Estimated by a model fitted to DFT

At the ML-estimated r2SCAN+rVV10 level, Pb(001) on B-ended W2B(001) (CuAl2 structure) (remark: this method has passed no lab check, and failed one on pairs that react) shows an ideal work of separation (W$_{sep}$) of 1.43 J/m². At the ML-estimated r2SCAN+rVV10 level, Ta$_{4}$N$_{5}$ (100) [I4/m]/BiF$_{3}$ (010) [Pnma] (remark: this method failed a lab check: work of separation) shows a separation work of 2.02 J/m². At the ML-estimated r2SCAN+rVV10 level, NbRh$_{3}$ (100) [Pm$\bar{3}$m]/Ni$_{3}$P (100) [I$\bar{4}$] shows a separation work of 4.34 J/m². According to ML-estimated r2SCAN+rVV10, TiAl (110) [P4/mmm]/Pt$_{2}$B (0001) [P6$_{3}$/mmc] has a separation work of 4.31 J/m².